Estimates for ideal, clean interfaces

compound; method; remark; W_sep [J m-2]
cubic La2O3 (110) with a tetragonal AlGaAs2 (100) [zincblende (110)] overlayer; ML-estimated r2SCAN+rVV10; -; 1.86
R-3m MoB2(10-14) on P63/mmc LiNbO2(0001); ML-estimated r2SCAN+rVV10; this method failed a lab check: work of separation; 1.05
Fe2P-type Pd2Si (0001) with a cubic V3Ge (111) overlayer; ML-estimated r2SCAN+rVV10; -; 4.65
cubic Mo3Ga (111) with a cubic AcH2 (111) overlayer; ML-estimated r2SCAN+rVV10; -; 2.71